Properties predicted by machine learning (not first-principles results)

With ML-r2SCAN+U, we obtain for ZnNiMoO(TaO4)2 [Pnma] an enthalpy of formation of -2.4 eV/atom.